Surrogate-model predictions for real and hypothetical materials

formula  space group  system  theory  defect formation energy [eV]
CeNi2P2  P4/nmm, No. 129  neutral V_P defect, P-rich  ML-DFT-r2SCAN  2.13
K2CuTe2  Immm, No. 71  neutral V_Te defect, Te-rich  ML-DFT-r2SCAN  1.57
Y5PdAg4  P4/mmm, No. 123  neutral V_Ag defect, Ag-rich  ML-DFT-r2SCAN  1.19
Ca5Ge2  Cccm, No. 66  neutral V_Ca defect, Ca-rich  ML-DFT-r2SCAN  0.88
Ti2VRh5  Pbam, No. 55  neutral v_V defect, V-rich  ML-DFT-r2SCAN  2.28
Tl2GeS3  Cc, No. 9  neutral V_Ge defect, Ge-rich  ML-DFT-r2SCAN  2.47
Ga4Ag12Sb2P2S13  Pmm2, No. 25  neutral V_S defect, S-rich  ML-DFT-r2SCAN  1.16
MgGa2S4  I-4, No. 82  neutral V_S defect, S-rich  ML-DFT-r2SCAN  3.06
Ca2AgCd2  C2/m, No. 12  neutral V_Ca defect, Ca-rich  ML-DFT-r2SCAN  1.86
CaGeSi  Cmcm  neutral Si vacancy, Si-rich  ML-DFT-r2SCAN  0.82
Ti11Ga5  I422, No. 97  neutral V_Ti defect, Ti-rich  ML-DFT-r2SCAN  1.17
NbBe2C2  P-3m1, No. 164  neutral V_C defect, C-rich  ML-DFT-r2SCAN  0.86
AgMn2GaS4  Cmce, No. 64  neutral V_Ga defect, Ga-rich  ML-r2SCAN+rVV10  4.01
Zr8Ga3CuGeC2  C2, No. 5  neutral V_Zr defect, Zr-rich  ML-DFT-r2SCAN  3.22
Li2Ag6Zn  P42/mnm  neutral Li vacancy, Li-rich  ML-DFT-r2SCAN  1.27
Ga3Si  Fm-3m  neutral Si vacancy, Si-rich  ML-DFT-r2SCAN  -0.28
Bi4As2S3  C2/m, No. 12  neutral V_As defect, As-rich  ML-DFT-r2SCAN  1.20
Ni7Ir3Si4  C2/m, No. 12  neutral V_Ni defect, Ni-rich  ML-DFT-r2SCAN  0.86
Hf4Au2InN2  P63/mmc  neutral N vacancy, N-rich  ML-DFT-r2SCAN  4.26
AgCuHfSe3  Cmcm, No. 63  neutral V_Se defect, Se-rich  ML-DFT-r2SCAN  2.10
Bi2MnSe4  C2/m, No. 12  neutral V_Bi defect, Bi-rich  ML-DFT-r2SCAN  2.12
BaCrSe3  Cmc21, No. 36  neutral V_Cr defect, Cr-rich  ML-r2SCAN+rVV10  3.14
Y7Sc8UO24  Pm, No. 6  neutral V_O defect, O-rich  ML-DFT-r2SCAN  6.61
TaPO5  P21/c, No. 14  neutral V_Ta defect, Ta-rich  ML-DFT-r2SCAN  16.49
ordered Ca2Al0.25In0.75FeO5  C2/m, No. 12  neutral V_O defect, O-rich  ML-DFT-r2SCAN  4.10
Ba3CoV2O9  P-3m1, No. 164  neutral v_Co defect, Co-rich  ML-r2SCAN+U  3.47
Li12LaScO11  P-1  neutral Sc vacancy, Sc-rich  ML-DFT-r2SCAN  12.81
CaZnSn  P63/mmc, No. 194  neutral V_Zn defect, Zn-rich  ML-DFT-r2SCAN  0.83
Ti6Co2Sn12Rh3  P1, No. 1  neutral V_Sn defect, Sn-rich  ML-DFT-r2SCAN  1.02
Y6Zn2Ga  Immm, No. 71  neutral V_Ga defect, Ga-rich  ML-DFT-r2SCAN  2.53
NaSr3TlSb2Se2  P2/m, No. 10  neutral V_Se defect, Se-rich  ML-DFT-r2SCAN  4.88
Ba3F8  Amm2  neutral F vacancy, F-rich  ML-DFT-r2SCAN  0.80